compound & symmetry & functional & remark & result \\
\hline
Zn(0001)–LiTaO3(10−10) interface & - & ML-r²SCAN+rVV10 with HSE06 band edges & - & Schottky barrier height for electrons 0.93 eV \\
monolayer Bi2Se3/RuO2(110) interface & - & ML-r²SCAN+rVV10 & - & unrelaxed separation energy per unit area 0.40 J m⁻² \\
Mo(110)–zinc blende-type SiC(110) interface & - & ML-r²SCAN+rVV10 & this method failed a lab check & work of separation 4.13 J m⁻² \\
HgMgSn3O8 & P63mc & ML-HSE06 & - & predicted VBM–CBM gap 2.64 eV \\